Si0.34375Ge0.65625/Si0.28125Ge0.71875 on Si0.875Ge0.125(001) by ML-HSE06 + spin-orbit coupling (remark: this method failed a lab check) => VBO (Si₀.₃₄₃₇₅Ge₀.₆₅₆₂₅ − Si₀.₂₈₁₂₅Ge₀.₇₁₈₇₅) -0.06 eV
In₀.₆₈₇₅Ga₀.₃₁₂₅As–GaAs₀.₆₈₇₅Sb₀.₃₁₂₅ heterointerface, coherently strained to (001)-oriented InP by ML-HSE06 + spin-orbit coupling (remark: this method failed a lab check) => VBO (In₀.₆₈₇₅Ga₀.₃₁₂₅As − GaAs₀.₆₈₇₅Sb₀.₃₁₂₅) -0.28 eV
InAs0.4375P0.5625/Zn0.5625Cd0.4375Se0.9375Te0.0625 on GaAs(110) by ML-HSE06 + spin-orbit coupling (remark: this method failed a lab check) => VBO (InAs₀.₄₃₇₅P₀.₅₆₂₅ − Zn₀.₅₆₂₅Cd₀.₄₃₇₅Se₀.₉₃₇₅Te₀.₀₆₂₅) 0.65 eV
GaAs₀.₈₇₅P₀.₁₂₅–AlP heterointerface, coherently strained to (001)-oriented InAs₀.₂₅P₀.₇₅ by ML-HSE06 + spin-orbit coupling (remark: this method failed a lab check) => VBO (GaAs₀.₈₇₅P₀.₁₂₅ − AlP) 0.76 eV
In₀.₀₆₂₅Al₀.₉₃₇₅P–Al₀.₃₁₂₅Ga₀.₆₈₇₅As heterointerface, coherently strained to (001)-oriented GaAs by ML-HSE06 + spin-orbit coupling (remark: this method failed a lab check) => VBO (In₀.₀₆₂₅Al₀.₉₃₇₅P − Al₀.₃₁₂₅Ga₀.₆₈₇₅As) -0.71 eV
InAs₀.₂₅P₀.₇₅–GaAs₀.₁₈₇₅Sb₀.₈₁₂₅ heterointerface, coherently strained to (001)-oriented GaSb by ML-HSE06 + spin-orbit coupling (remark: this method failed a lab check) => VBO (InAs₀.₂₅P₀.₇₅ − GaAs₀.₁₈₇₅Sb₀.₈₁₂₅) -0.69 eV
Si0.84375Ge0.125Sn0.03125/Si on Si0.9375Sn0.0625(001) by ML-HSE06 + spin-orbit coupling (remark: this method failed a lab check) => VBO (Si₀.₈₄₃₇₅Ge₀.₁₂₅Sn₀.₀₃₁₂₅ − Si) 0.10 eV
In₀.₄₃₇₅Ga₀.₅₆₂₅As–GaAs₀.₂₅Sb₀.₇₅ heterointerface, coherently strained to (110)-oriented InAs by ML-HSE06 + spin-orbit coupling (remark: this method failed a lab check) => VBO (In₀.₄₃₇₅Ga₀.₅₆₂₅As − GaAs₀.₂₅Sb₀.₇₅) -0.38 eV
Si₀.₇₅Ge₀.₂₅–Si₀.₅₆₂₅Ge₀.₃₁₂₅Sn₀.₁₂₅ heterointerface, coherently strained to (001)-oriented Si₀.₁₈₇₅Ge₀.₈₁₂₅ by ML-HSE06 + spin-orbit coupling (remark: this method failed a lab check) => VBO (Si₀.₇₅Ge₀.₂₅ − Si₀.₅₆₂₅Ge₀.₃₁₂₅Sn₀.₁₂₅) -0.20 eV
Zn₀.₈₇₅Cd₀.₁₂₅Se–Zn₀.₅₆₂₅Mg₀.₄₃₇₅S₀.₃₁₂₅Se₀.₆₈₇₅ heterointerface, coherently strained to (001)-oriented InP by ML-HSE06 + spin-orbit coupling (remark: this method failed a lab check) => VBO (Zn₀.₈₇₅Cd₀.₁₂₅Se − Zn₀.₅₆₂₅Mg₀.₄₃₇₅S₀.₃₁₂₅Se₀.₆₈₇₅) 0.48 eV
In0.875Ga0.125Sb/AlSb on In0.9375Ga0.0625As(110) by ML-HSE06 + spin-orbit coupling (remark: this method failed a lab check) => VBO (In₀.₈₇₅Ga₀.₁₂₅Sb − AlSb) 0.74 eV
In₀.₄₃₇₅Ga₀.₅₆₂₅P–GaAs₀.₀₆₂₅Sb₀.₉₃₇₅ heterointerface, coherently strained to (001)-oriented InP by ML-HSE06 + spin-orbit coupling (remark: this method failed a lab check) => VBO (In₀.₄₃₇₅Ga₀.₅₆₂₅P − GaAs₀.₀₆₂₅Sb₀.₉₃₇₅) -1.01 eV
GaAs0.4375P0.4375Sb0.125/In0.5625Al0.125Ga0.3125As0.875Sb0.125 on InP(001) by ML-HSE06 + spin-orbit coupling (remark: this method failed a lab check) => VBO (GaAs₀.₄₃₇₅P₀.₄₃₇₅Sb₀.₁₂₅ − In₀.₅₆₂₅Al₀.₁₂₅Ga₀.₃₁₂₅As₀.₈₇₅Sb₀.₁₂₅) 0.05 eV
In₀.₃₇₅Al₀.₆₂₅As₀.₅₆₂₅Sb₀.₄₃₇₅–InAs₀.₈₁₂₅P₀.₁₈₇₅ heterointerface, coherently strained to (001)-oriented InAs by ML-HSE06 + spin-orbit coupling (remark: this method failed a lab check) => VBO (In₀.₃₇₅Al₀.₆₂₅As₀.₅₆₂₅Sb₀.₄₃₇₅ − InAs₀.₈₁₂₅P₀.₁₈₇₅) 0.15 eV
Si₀.₅₉₃₇₅Ge₀.₄₀₆₂₅–Si₀.₅₉₃₇₅Ge₀.₃₁₂₅Sn₀.₀₉₃₇₅ heterointerface, coherently strained to (001)-oriented Si₀.₂₅Ge₀.₇₅ by ML-HSE06 + spin-orbit coupling (remark: this method failed a lab check) => VBO (Si₀.₅₉₃₇₅Ge₀.₄₀₆₂₅ − Si₀.₅₉₃₇₅Ge₀.₃₁₂₅Sn₀.₀₉₃₇₅) -0.06 eV
Ge–Si₀.₅₃₁₂₅Ge₀.₄₆₈₇₅ heterointerface, coherently strained to (001)-oriented Si₀.₅Ge₀.₅ by ML-HSE06 + spin-orbit coupling (remark: this method failed a lab check) => VBO (Ge − Si₀.₅₃₁₂₅Ge₀.₄₆₈₇₅) 0.55 eV
CdS–CdSe heterointerface, coherently strained to (001)-oriented Hg₀.₆₂₅Zn₀.₃₇₅S by ML-HSE06 + spin-orbit coupling (remark: this method failed a lab check) => VBO (CdS − CdSe) -0.73 eV
In0.4375Ga0.5625As/In0.1875Al0.25Ga0.5625As0.3125Sb0.6875 on GaSb(001) by ML-HSE06 + spin-orbit coupling (remark: this method failed a lab check) => VBO (In₀.₄₃₇₅Ga₀.₅₆₂₅As − In₀.₁₈₇₅Al₀.₂₅Ga₀.₅₆₂₅As₀.₃₁₂₅Sb₀.₆₈₇₅) -0.17 eV
In₀.₅₆₂₅Al₀.₄₃₇₅As₀.₃₇₅P₀.₆₂₅–Ge₀.₉₆₈₇₅Sn₀.₀₃₁₂₅ heterointerface, coherently strained to (001)-oriented GaAs by ML-HSE06 + spin-orbit coupling (remark: this method failed a lab check) => VBO (In₀.₅₆₂₅Al₀.₄₃₇₅As₀.₃₇₅P₀.₆₂₅ − Ge₀.₉₆₈₇₅Sn₀.₀₃₁₂₅) -1.03 eV
In₀.₅Al₀.₅As₀.₅Sb₀.₅–Ga₀.₅Al₀.₅As heterointerface, coherently strained to (110)-oriented CdS₀.₅Se₀.₅ by ML-HSE06 + spin-orbit coupling (remark: this method failed a lab check) => VBO (In₀.₅Al₀.₅As₀.₅Sb₀.₅ − Ga₀.₅Al₀.₅As) 0.32 eV
InAs–InAs₀.₁₈₇₅P₀.₈₁₂₅ heterointerface, coherently strained to (001)-oriented InP by ML-HSE06 + spin-orbit coupling (remark: this method failed a lab check) => VBO (InAs − InAs₀.₁₈₇₅P₀.₈₁₂₅) 0.47 eV
In₀.₇₅Al₀.₂₅As₀.₄₃₇₅P₀.₅₆₂₅–InP heterointerface, coherently strained to (001)-oriented InAs by ML-HSE06 + spin-orbit coupling (remark: this method failed a lab check) => VBO (In₀.₇₅Al₀.₂₅As₀.₄₃₇₅P₀.₅₆₂₅ − InP) 0.09 eV
Si–Zn₀.₈₇₅Cd₀.₁₂₅S₀.₅Se₀.₃₁₂₅Te₀.₁₈₇₅ heterointerface, coherently strained to (001)-oriented Si by ML-HSE06 + spin-orbit coupling (remark: this method failed a lab check) => VBO (Si − Zn₀.₈₇₅Cd₀.₁₂₅S₀.₅Se₀.₃₁₂₅Te₀.₁₈₇₅) 0.32 eV
In₀.₃₁₂₅Ga₀.₆₈₇₅As–GaAs heterointerface, coherently strained to (001)-oriented InP by ML-HSE06 + spin-orbit coupling (remark: this method failed a lab check) => VBO (In₀.₃₁₂₅Ga₀.₆₈₇₅As − GaAs) -0.10 eV